Estimated by a model fitted to DFT

Within ML-HSE06, Ag on Si's site next to a vacancy of Si in silicon (remark: shallow levels aren't counted) is found to have a thermodynamic +1/0 level above the valence band of 0.14 eV.
Sr in interstitial configuration [+2] in BAs (zinc-blende) was studied in ML-estimated r2SCAN, where its activation energy for migration equals 1.88 eV.
Within estimated r2SCAN, S migration by the interstitial mechanism in ZrO2 (P42/nmc) (tetragonal, charge 0) is found to have a rate-limiting migration barrier of 0.88 eV.
Within ML-estimated r2SCAN, H migration by the interstitial mechanism in GeO2 (P42/mnm) (rutile, charge -1) is found to have a hopping barrier for long-range diffusion of 0.66 eV.
Within ML-estimated HSE06, a nearest-neighbor pair of zirconium substituting for hafnium and a silver atom occupying a hafnium site in HfO2 (Pca21) is found to have a binding energy (attraction positive) for Ag_Hf(-3) + Zr_Hf(0) → Ag_Hf–Zr_Hf(-3) of 0.1 eV.
Copper substituting for gallium paired with magnesium in place of one gallium atom in wurtzite GaN was studied in ML-estimated HSE06, where its pair binding energy (Cu_Ga(0) + Mg_Ga(0) → Cu_Ga–Mg_Ga(0)) equals 0.37 eV.
Li at an interstitial site and a single Ga vacancy side by side in β-Ga2O3 was studied in estimated HSE06 (remark: shallow levels aren't counted), where its transition level above valence band (-1/-2) equals 1.71 eV.
Substitutional Hf on the In sublattice next to an extra, interstitial K atom in InGaZnO4 (P2/m) (an ordered alloy) was studied in ML-HSE06, where its fixed-charge binding energy for Hf_In(+1) + K_i(+1) → Hf_In–K_i(+2) equals -0.21 eV.